Surrogate-model predictions

ML-estimated HSE06 hybrid DFT run on ferroelectric orthorhombic HfO2, defect pair of Nb at the Hf position and Sc at the Hf position (Nb(Hf)–Sc(Hf)) (remark: shallow levels aren't counted) finished: transition level ε(4−/5−) measured from the VBM = 5.97 eV
estimated r2SCAN meta-GGA run on ZrO2 [P42/nmc, No. 137], W hopping between interstitial positions, tetragonal, 6+ charge state finished: migration barrier = 3.03 eV
ML-predicted HSE06 hybrid DFT run on 4H-SiC, defect pair of Ge at the Si position and Li at an interstitial site (Ge(Si)–Li(i)) finished: binding energy ((Ge(Si)–Li(i))^{+} formed from Ge(Si)^{0} + Li(i)^{+}, positive means attraction) = 0.12 eV